Estimates for ideal, clean interfaces

When Fm-3m NdSb(100) on P212121 Ag2SiO3(001) is calculated with ML-estimated r2SCAN+rVV10 (remark: this method failed a lab check: work of separation), the work of separation is 2 J/m².
When Pnnm CuSe2(010) on P-43m Cu3VS4(100) is calculated with ML-estimated r2SCAN+rVV10 (remark: this method failed a lab check: work of separation), the work of separation is 0.7 J/m².